Estimates, from a fitted model

# ML-estimated bulk modulus [GPa]; ML-estimated thermal conductivity [W/(m K)]; ML-estimated atomic volume Ω [Å^3]; ML-estimated microhardness [gigapascals]; ML-estimated ΔH_f [eV per atom]
Ce2Gd2O7 (Fd-3m) | 164 4.69 14.31 8.3 -3.80
Co5Lu | 136 26.1 13.61 3.15 -0.18
LiSc0.96Cr0.04SiO4 | 133 4.82 10.65 8.9 -3.31
SmCdIr4 | 207 8.6 17.54 6.3 -0.38
Au2PbYb | 82 25.3 21.8 1.63 -0.58
Sc0.93Zr0.07F3.1 | 63 7.1 16.05 2.89 -4.23
AlGeTe3 | 34.0 1.05 29.6 1.74 -0.34
AgC3 | 61 15.0 13.68 6.9 0.59
FeVSi | 187 8.0 12.26 9.9 -0.51
HfP2O7 | 100 6.8 14.17 7.2 -2.98
Sb0.01Bi1.99S3 | 36.9 0.84 25.1 1.30 -0.30
zircon-type titanium orthosilicate | 218 8.1 9.97 16.4 -3.20
Sb7Te6 | 38.7 1.05 31.6 0.73 -0.12
LaSiP | 84 4.35 22.9 5.9 -1.11
monoclinic Yb2O5Zr (C2/c) | 149 3.70 13.41 9.4 -3.78
HPt | 215 45.2 8.83 3.71 0.09
MnSr2C3N6 | 71 3.38 14.45 4.20 -0.66
NiKBr3 | 19.5 1.01 27.5 0.80 -1.24
Ca3GeO5 | 95 3.49 14.00 6.8 -2.97
Pb0.4582Cd0.5378S0.966I0.038 | 41.6 0.69 24.2 1.07 -0.61
AsCoB2O6 | 121 5.8 9.57 7.9 -2.01
cubic Mg3Cr2Ge3O12 (Ia-3d) | 163 4.21 10.37 12.7 -2.48
PdCaBa3O6 | 101 1.44 16.01 6.8 -2.49
FeSiO6H6 | 68 2.19 8.06 3.22 -1.55